Learned estimates of DFT results:

With ML-r2SCAN+rVV10, we obtain for a-Si$_{0.449}$C$_{0.191}$N$_{0.36}$:H (11 at.% H, 2.392 g/cc) (remark: a learned potential made the glass) a formation energy of -0.48 eV/atom.
Calculations on a-ZnYBON (32.3 at.% Zn, 14.1 at.% Y, 4 at.% B, 29.7 at.% O and 19.8 at.% N) with ML-r2SCAN+rVV10 (remark: a learned potential made the glass) yield a formation energy of -1.73 eV/atom.
Calculations on amorphous zinc indium magnesium oxide (In/(Zn+In+Mg) = 0.27, Mg/(Zn+In+Mg) = 0.05) with ML-r2SCAN+rVV10 (remark: a learned potential made the glass) yield a formation energy of -1.66 eV/atom.
With ML-r2SCAN+rVV10, we obtain for amorphous silicon hafnium boron oxide (Si$_{0.79}$Hf$_{0.13}$B$_{0.08}$O$_{1.96}$) (remark: a learned potential made the glass) a formation energy of -3.02 eV/atom.
Calculations on amorphous Zn79Sb15Ga6 oxide with ML-r2SCAN+rVV10 (remark: a learned potential made the glass) yield a formation energy of -1.61 eV/atom.
Calculations on amorphous titanium niobium oxide (Nb/(Ti+Nb) = 0.41) with ML-r2SCAN+rVV10 (remark: a learned potential made the glass) yield a formation energy of -3.09 eV/atom.
With ML-r²SCAN, we obtain for Co-Hf-Zr metallic glass (12 at.% Hf and 12 at.% Zr, balance Co) (remark: a learned potential made the glass) a formation energy of -0.06 eV/atom.
With ML-r2SCAN+rVV10, we obtain for a-La-Bi-O (cation ratio La:Bi = 67:33) (remark: a learned potential made the glass) a formation energy of -2.88 eV/atom.
With ML-r2SCAN+rVV10, we obtain for Ti-Nb metallic glass (17 at.% Nb, balance Ti) (remark: a learned potential made the glass) a formation energy of 0.12 eV/atom.
Calculations on amorphous silicon yttrium titanium oxide (Y/(Si+Y+Ti) = 0.31, Ti/(Si+Y+Ti) = 0.21) with ML-r2SCAN+rVV10 (remark: a learned potential made the glass) yield a formation energy of -3.33 eV/atom.
With ML-r2SCAN+rVV10, we obtain for amorphous Si56Ge21Mo17La6 oxide (remark: a learned potential made the glass) a formation energy of -2.65 eV/atom.
With ML-r2SCAN+rVV10, we obtain for a-Te-Ag-Se (25 at.% Ag and 13 at.% Se, balance Te) (remark: a learned potential made the glass) a formation energy of 0.05 eV/atom.
Calculations on amorphous hafnium lanthanum yttrium oxide (La/(Hf+La+Y) = 0.32, Y/(Hf+La+Y) = 0.12) with ML-r2SCAN+rVV10 (remark: a learned potential made the glass) yield a formation energy of -3.77 eV/atom.
Calculations on Fe-Co-P metallic glass (31 at.% Co and 17 at.% P, balance Fe) with ML-r²SCAN (remark: a learned potential made the glass) yield a formation energy of -0.09 eV/atom.
Calculations on amorphous La74Al26 oxide with ML-r2SCAN+rVV10 (remark: a learned potential made the glass) yield a formation energy of -3.60 eV/atom.
Calculations on a-S-Te-Ge (24 at.% Te and 20 at.% Ge, balance S) with ML-r2SCAN+rVV10 (remark: a learned potential made the glass) yield a formation energy of -0.12 eV/atom.
Calculations on amorphous lanthanum aluminum zirconium oxide (Al/(La+Al+Zr) = 0.3, Zr/(La+Al+Zr) = 0.18) with ML-r2SCAN+rVV10 (remark: a learned potential made the glass) yield a formation energy of -3.60 eV/atom.
Calculations on amorphous Ir53La47 oxide with ML-r2SCAN+rVV10 (remark: a learned potential made the glass) yield a formation energy of -2.53 eV/atom.
With ML-r2SCAN+rVV10, we obtain for a-Zr-Si-O (cation ratio Zr:Si = 63:37) (remark: a learned potential made the glass) a formation energy of -3.37 eV/atom.
With ML-r2SCAN+rVV10, we obtain for a-Se-Sb-Te (38 at.% Sb and 5 at.% Te, balance Se) (remark: a learned potential made the glass) a formation energy of -0.17 eV/atom.
With ML-r2SCAN+rVV10, we obtain for amorphous Zn41In28Cr27Al4 oxide (remark: a learned potential made the glass) a formation energy of -1.98 eV/atom.
With ML-r²SCAN, we obtain for B-Fe-Co-Ta metallic glass (35 at.% Fe, 22 at.% Co and 5 at.% Ta, balance B) (remark: a learned potential made the glass) a formation energy of -0.07 eV/atom.
Calculations on amorphous Si46Ca41Fe13 oxide with ML-r2SCAN+rVV10 (remark: a learned potential made the glass) yield a formation energy of -3.09 eV/atom.
Calculations on amorphous N80Al20 oxide with ML-r2SCAN+rVV10 (remark: a learned potential made the glass) yield a formation energy of -1.43 eV/atom.
With ML-r2SCAN+rVV10, we obtain for amorphous Nb55Te45 oxide (remark: a learned potential made the glass) a formation energy of -2.12 eV/atom.
With ML-r2SCAN+rVV10, we obtain for amorphous Si35P30Mo35 at 2.590 g/cm³ (remark: a learned potential made the glass) a formation energy of -0.08 eV/atom.
Calculations on a-Ge-Se-S (32 at.% Se and 19 at.% S, balance Ge) with ML-r2SCAN+rVV10 (remark: a learned potential made the glass) yield a formation energy of -0.14 eV/atom.
Calculations on a-Se-Sb-C (30 at.% Sb and 17 at.% C, balance Se) with ML-r2SCAN+rVV10 (remark: a learned potential made the glass) yield a formation energy of -0.15 eV/atom.
With ML-r2SCAN+rVV10, we obtain for a-TaON (31.9 at.% Ta, 45 at.% O and 23.2 at.% N) (remark: a learned potential made the glass) a formation energy of -2.39 eV/atom.
Calculations on a-Si-S (37 at.% S, balance Si) with ML-r2SCAN+rVV10 (remark: a learned potential made the glass) yield a formation energy of -0.22 eV/atom.
Calculations on amorphous tantalum aluminum oxide (Ta$_{0.9}$Al$_{0.1}$O$_{2.4}$) with ML-r2SCAN+rVV10 (remark: a learned potential made the glass) yield a formation energy of -3.04 eV/atom.
With ML-r2SCAN+rVV10, we obtain for amorphous hafnium yttrium oxide (Hf$_{0.94}$Y$_{0.06}$O$_{1.97}$) (remark: a learned potential made the glass) a formation energy of -3.74 eV/atom.